Estimates for ideal, clean interfaces

## cubic Li(110) on an orthorhombic ZnSb(001) substrate
ML-estimated r2SCAN+rVV10 results
remark: this method failed a lab check: work of separation
work of separation: 1.31 J/m²

## cubic Au(111) on a tetragonal ZnSiAs₂(110) substrate
ML-estimated r2SCAN+rVV10 results
remark: this method failed a lab check: work of separation
work of separation: 1.36 J/m²

## tetragonal Hf₂Ge(112) on a cubic TiIr₃(111) substrate
ML-estimated r2SCAN+rVV10 results
work of separation: 4.69 J/m²

## Ca(001)–β-YF3-type YF₃(010) interface
ML-estimated r2SCAN+rVV10 results
remark: this method failed a lab check: a work of adhesion's change between two substrates
work of separation: 0.73 J/m²